1. ZnO/In0.125Al0.3125Ga0.5625N on In0.25Ga0.75N(0001): ML-HSE06+SOC (remark: this method failed a lab check) CBO (In0.125Al0.3125Ga0.5625N relative to ZnO) 0.32 eV
2. Al0.125Ga0.875As0.5625Sb0.4375/In0.125Al0.875As0.4375Sb0.5625 on InP(001): ML-HSE06+SOC (remark: this method failed a lab check) CBO (In0.125Al0.875As0.4375Sb0.5625 relative to Al0.125Ga0.875As0.5625Sb0.4375) 0.38 eV